Machine-learning estimates, not calculations

When a F-43m LiZnP(110)/F-43m InSb(110) stack is calculated with ML-predicted r2SCAN+rVV10, the work of separation is 0.5 J m⁻².